Estimated by a model fitted to DFT

compound; method; remark; ideal work of separation [J m-2]
AlB2 (0001)/NbFeSb (110); estimated r²SCAN+rVV10; this method failed a lab check: work of separation; 2.92
Sr (10-10)/ThN (100); estimated r²SCAN+rVV10; -; 0.97
HfMo2 (100)/Ir3Si (001); estimated r²SCAN+rVV10; -; 6.04
P63/mmc Ti2AlC(0001) on P4/mmm MnPd(001); estimated r²SCAN+rVV10; -; 3.85
ε-TaN-type TaN (10−11) with a Nb (110) overlayer; estimated r²SCAN+rVV10; this method has passed no lab check, and failed one on pairs that react; 4.09
R-3m B6P(0001) on I41/a CaZnF4(101); estimated r²SCAN+rVV10; -; 2.54
Sn(100) on Y-ended YB2(11−21) (aluminium diboride structure); estimated r²SCAN+rVV10; this method has passed no lab check, and failed one on pairs that react; 1.86
TiC (100)/KSnAs (10-10); estimated r²SCAN+rVV10; this method failed a lab check: work of separation; 0.79
CuAl2 (110)/SmRh (110); estimated r²SCAN+rVV10; -; 2.79
PtSe2 (0001)/Ni (110); estimated r²SCAN+rVV10; -; 2.02
Pmmn RuB2(110) on Fm-3m HfC(100); estimated r²SCAN+rVV10; -; 3.17
C2/m CoGe(001) on P4/nmm SrHBr(001); estimated r²SCAN+rVV10; this method failed a lab check: work of separation; 0.63
YSF (0001)/SnSe (100) (Pnma); estimated r²SCAN+rVV10; -; 0.38
Re (0001)/ZrSe2 (0001); estimated r²SCAN+rVV10; this method failed a lab check: work of separation; 1.35
Nb3B4 (001)/AgCl (110); estimated r²SCAN+rVV10; this method failed a lab check: work of separation; 1.99
Ge2ON2 (110)/HfO2 (011) (Pbca); estimated r²SCAN+rVV10; -; 2.36
Pnma NiGe(101) on Pm-3m HoMg(110); estimated r²SCAN+rVV10; -; 2.88
I4/mcm Ta2B(001) on Pnnm FeP2(101); estimated r²SCAN+rVV10; this method failed a lab check: work of separation; 5.48
Mo2GaC (0001)/ThRh3 (100); estimated r²SCAN+rVV10; -; 5.35
NbIr3 (111)/YP (100); estimated r²SCAN+rVV10; -; 2.72
SrMg (110)/Fe (100); estimated r²SCAN+rVV10; -; 2.02
P42/mnm RuO2(100) on P63/mmc Ti2AlC(0001); estimated r²SCAN+rVV10; -; 5.63
Co2FeAl (110)/Sr3Ti2O7 (001); estimated r²SCAN+rVV10; this method failed a lab check: work of separation; 0.76
TiSe2 (0001)/hexagonal MoTe2 (0001); estimated r²SCAN+rVV10; this method failed a lab check: work of separation; 0.4
CaAgAs (10-10)/Ar (111); estimated r²SCAN+rVV10; -; 0.15
P6/mmm ZrB2(11-20) on Fd-3m LiZn(111); estimated r²SCAN+rVV10; -; 2.75
AlB2-type YSi2 (11-20)/MgAg (111); estimated r²SCAN+rVV10; -; 1.63
Im-3m Li(100) on Pm-3m Ca3SnO(100); estimated r²SCAN+rVV10; this method failed a lab check: work of separation; 0.89
Co2Si (001)/LaPt2 (111); estimated r²SCAN+rVV10; -; 3.28
V (110)/SnO2 (110); estimated r²SCAN+rVV10; this method failed a lab check: work of separation; 4.15
Pd2B (010)/RuTe2 (100); estimated r²SCAN+rVV10; this method failed a lab check: work of separation; 1.65
Zr2Se (110)/Li (100); estimated r²SCAN+rVV10; -; 1.54